amorphous As23Si5Se59S13
functional: ML-DFT-HSE06
remark: a learned potential made the glass
predicted E$_{g}$ excluding tail states: 2.4 eV

amorphous ZrO$_{2}$–Al$_{2}$O$_{3}$ (83.7 mol% ZrO$_{2}$, 16.3 mol% Al$_{2}$O$_{3}$)
functional: ML-r2SCAN+rVV10
remark: a learned potential made the glass
E: 144 GPa

Bi2TeS2 (space group R3m)
functional: ML-HSE06 with spin–orbit coupling
effective mass of electrons: 0.22 m₀

Rb$_{3}$TeS$_{2}$ (space group P$\bar{6}$2m)
functional: ML-r2SCAN+rVV10
B$_{0}$: 17 GPa

MnAl$_{2}$PtS$_{6}$ (space group P2)
functional: ML-DFT-r2SCAN
G-modulus: 29 GPa

Ba4Co4Pd2PtRh3 (space group Ima2), Rh and Co on each other's sites, charge: 0
functional: ML-DFT-r2SCAN
total energy change on exchanging the positions of two nearby atoms: 0.2 eV

InGeTe$_{3}$(010) slab (space group Pbcn), from the bulk band edges
functional: ML-DFT-HSE06
ionization potential: 5.4 eV

Cu2WTe4 (space group P-42c)
functional: ML-r2SCAN+rVV10
predicted band gap E$_{g}$: 0.7 eV

NaLa2TaO6 (space group P21/c), (001) surface, from the bulk band edges
functional: ML-DFT-HSE06
ionization potential: 5.3 eV

amorphous B64Hf36 at 1.719 g/cm³
functional: ML-r2SCAN+rVV10
remark: a learned potential made the glass
E: 174 GPa

LiTm$_{2}$Ir$_{2}$ (space group Immm)
functional: ML-r2SCAN+rVV10
B$_{0}$: 115 GPa

La$_{25}$Pt$_{4}$Au$_{6}$ (space group P3)
functional: ML-DFT-r2SCAN
B$_{0}$: 41 GPa